Estimates, from a fitted model

Moreover, Bi6P3O16 has an ML-estimated work function of 5.16 electron volts.